CuCrTiSe4 (No. 74) | ML-DFT (PBEsol) | K_0: 82 GPa
CoNi5Ge3 (No. 193) | ML-r2SCAN meta-GGA | K_0: 185 GPa
Ti3W4Si4N13 (No. 164) | ML-r2SCAN meta-GGA | K_0: 124 GPa
PtPd4Au (No. 216) | ML-r2SCAN meta-GGA | K_0: 191 GPa